Estimated by a model fitted to DFT

We ran ML-estimated r2SCAN on diffusing Hf interstitials in the +2 charge state in SiC (3C) and found that its migration barrier is 1.93 eV.